Surrogate-model predictions for possibly hypothetical materials

| formula | space group | functional | compression modulus [GPa] |
|---|---|---|---|
| Ca3PtSn3Ge2 | P-62m | ML-r2SCAN | 62 |
| Ga₇Rb | R3̄m | ML-r2SCAN | 43.4 |